Estimates, from a fitted model

# ML-estimated formation enthalpy [eV/atom]; ML-estimated Debye characteristic temperature [kelvin]; ML-estimated melting point T_m [K]; ML-estimated highest optical phonon frequency [cm⁻¹]; ML-estimated volume modulus [GPa]
Rb2Sn3 | -0.28 146 801 179 17
Cs2LiYBr6 (CLYB) | -2.18 154 984 221 17
Pr0.1Er0.9NiO2.982 | -2.56 465 1787 611 190
PCl4 | -0.76 156 275 588 8
SnCl4 (tin(IV) chloride) | -1.07 135 290 402 8
NbRbS3 | -1.24 217 1156 440 28
Ho5N3 | -1.52 327 2335 421 120
Sn3Ru | -0.18 251 1303 220 100
TiWO5 | -2.60 357 1523 1017 69
CuSi4 | 0.02 523 988 460 100
YCaSiO4F | -3.73 541 1960 938 120
TiN0.9408O0.0392 (No. 225) | -1.80 841 3118 588 300
Ir2Sn | -0.13 248 1741 216 240
Ru2Pt | 0.01 437 2204 229 300
N1.46In0.54 (No. 227) | 0.45 341 900 1588 79
PtK2I4 | -1.06 114 762 194 11